These calculated values have been blurred a little, so none is exact.

System: Sc on Hf's site next to Y on Hf's site in monoclinic HfO2 (P21/c); functional: approximate r2SCAN meta-GGA; (0/2-) CTL above the VBM: 0.29 eV.
The approximate r2SCAN meta-GGA result for the (0/2-) CTL above the VBM of Al on C's site next to P on C's site in C (Fd-3m) is 4.9 eV.
In the approximate PBE0 description of a Sc_Hf-Al_Zr pair in monoclinic HZO (Pc, monoclinic, long-range-ordered alloy) (remark: the host may rearrange around Al_Zr–Sc_Hf(0); Al_Zr–Sc_Hf can rearrange into a lower defect), the (0/2-) CTL above the VBM is 2.03 eV.
The value we adopt for the approximate r2SCAN meta-GGA (4+/2+) CTL above the VBM of a N_O-Hf_Al pair in sapphire (aluminum oxide) (remark: Hf_Al–N_O(+4) may not be converged) is -0.64 eV.
The approximate r2SCAN meta-GGA functional places the (1+/1-) CTL above the VBM for a V_In-Sn_In pair in monoclinic IGZO (P2/m, monoclinic, long-range-ordered alloy) (remark: the host may rearrange around Sn_In–v_In(+1)) at about -0.33 eV.
Note on a V_Sn-F_O pair in rutile stannic oxide (remark: the host may rearrange around F_O–v_Sn(0); F_O–v_Sn can rearrange into a lower defect): (0/2-) CTL above the VBM with approximate PBE0 is 2.54 eV.
With exchange and correlation described by approximate r2SCAN meta-GGA, the (5+/4+) CTL above the VBM for a Sn_Hf-N_O pair in monoclinic hafnia (remark: the host may rearrange around N_O–Sn_Hf(+5)) is about -0.18 eV.
For a Ti_Al-La_Al pair in α-aluminum oxide, the (3+/2+) CTL above the VBM expected from approximate PBE0 is 0.5 eV.
System: Se on As's site next to a vacancy of Ga in zinc-blende GaAs (F-43m); functional: approximate HSE06 hybrid DFT; (1-/2-) CTL above the VBM: about 0.05 eV.
We consider a Zr_Y-Zr_Y pair in C-type yttria, for which the approximate r2SCAN meta-GGA (2+/0) CTL above the VBM is 4.27 eV.
What does approximate HSE06 hybrid DFT give for the (1+/0) CTL above the VBM of an O_i-S_Si pair in diamond cubic silicon (Fd-3m, cubic)? about 1.0 eV.
